Estimates for ideal, clean interfaces

Ca(001) bonded to TaN-ended tungsten carbide-structured TaN(10−11) by ML-r²SCAN+rVV10 (remark: this method has passed no lab check, and failed one on pairs that react) -> work of separation 2.64 J m⁻²